Estimates from a network trained on simulations for known or invented materials (not simulated directly)

- amorphous SiO2–HfO2 dielectric stack incorporating a layer of Lu–Ti–O with cation fractions of 75% Lu and 25% Ti: ML-r2SCAN meta-GGA (remark: a learned potential made the glass; this method failed a lab check; the HfO2 is largely crystalline) threshold shift -0.15 V
- amorphous SiO2–HfO2 dielectric stack incorporating a layer of Ga–Zr–O with cation fractions of 75% Ga and 25% Zr: ML-r2SCAN meta-GGA (remark: a learned potential made the glass; this method failed a lab check; the HfO2 is largely crystalline) threshold shift 0.08 V
- amorphous SiO2–HfO2 dielectric stack incorporating a layer of Ti–Po–O with cation fractions of 75% Ti and 25% Po: ML-r2SCAN meta-GGA (remark: a learned potential made the glass; this method failed a lab check; the HfO2 is largely crystalline) threshold shift -0.57 V
- a-SiO2/a-HfO2 interface with Sc–In oxide interlayer (cation ratio 50:50, total cation dose 3.6×10¹⁴ cm⁻²): ML-r2SCAN meta-GGA (remark: a learned potential made the glass; this method failed a lab check; the HfO2 is largely crystalline) threshold shift -0.12 V
- amorphous SiO2/HfO2 with an oxide layer of 50% Ga and 50% V: ML-r2SCAN meta-GGA (remark: a learned potential made the glass; this method failed a lab check; the HfO2 is largely crystalline) threshold shift -0.02 V
- amorphous SiO2–HfO2 dielectric stack incorporating a layer of Dy–Eu–O with cation fractions of 50% Dy and 50% Eu: ML-r2SCAN meta-GGA (remark: a learned potential made the glass; this method failed a lab check; the HfO2 is largely crystalline) threshold shift -0.41 V
- amorphous SiO2–HfO2 dielectric stack incorporating a layer of Ti–Th–O with cation fractions of 75% Ti and 25% Th: ML-r2SCAN meta-GGA (remark: a learned potential made the glass; this method failed a lab check; the HfO2 is largely crystalline) threshold shift -0.14 V
- amorphous SiO2–HfO2 dielectric stack incorporating a layer of Sn–Te–O with cation fractions of 50% Sn and 50% Te: ML-r2SCAN meta-GGA (remark: a learned potential made the glass; this method failed a lab check; the HfO2 is largely crystalline) threshold shift -0.41 V
- amorphous SiO2–HfO2 dielectric stack incorporating a layer of Dy–Nd–O with cation fractions of 75% Dy and 25% Nd: ML-r2SCAN meta-GGA (remark: a learned potential made the glass; this method failed a lab check; the HfO2 is largely crystalline) threshold shift -0.44 V
- amorphous SiO2–HfO2 dielectric stack incorporating a layer of La–V–O with cation fractions of 50% La and 50% V: ML-r2SCAN meta-GGA (remark: a learned potential made the glass; this method failed a lab check; the HfO2 is largely crystalline) threshold shift -0.39 V
- amorphous SiO2–HfO2 dielectric stack incorporating a layer of Tb–Te–O with cation fractions of 75% Tb and 25% Te: ML-r2SCAN meta-GGA (remark: a learned potential made the glass; this method failed a lab check; the HfO2 is largely crystalline) threshold shift -0.43 V
- amorphous SiO2–HfO2 dielectric stack incorporating a layer of Ac–W–O with cation fractions of 75% Ac and 25% W: ML-r2SCAN meta-GGA (remark: a learned potential made the glass; this method failed a lab check; the HfO2 is largely crystalline) threshold shift -0.51 V
- amorphous SiO2/HfO2 with an oxide layer of 75% V and 25% Mo: ML-r2SCAN meta-GGA (remark: a learned potential made the glass; this method failed a lab check; the HfO2 is largely crystalline) threshold shift -0.24 V
- amorphous SiO2–HfO2 dielectric stack incorporating a layer of Yb–U–O with cation fractions of 75% Yb and 25% U: ML-r2SCAN meta-GGA (remark: a learned potential made the glass; this method failed a lab check; the HfO2 is largely crystalline) threshold shift -0.15 V
- amorphous SiO2–HfO2 dielectric stack incorporating a layer of Mo–Na–O with cation fractions of 50% Mo and 50% Na: ML-r2SCAN meta-GGA (remark: a learned potential made the glass; this method failed a lab check; the HfO2 is largely crystalline) threshold shift -1.09 V
- amorphous SiO2–HfO2 dielectric stack incorporating a layer of B–Lu–O with cation fractions of 75% B and 25% Lu: ML-r2SCAN meta-GGA (remark: a learned potential made the glass; this method failed a lab check; the HfO2 is largely crystalline) threshold shift -0.18 V